Machine-learning estimates, not calculations

At the ML-predicted r2SCAN+rVV10 level, Fm-3m LaTe(100) grown on I4/mmm ZrH2(112) shows an ideal work of separation (W_sep) of 1.21 J/m².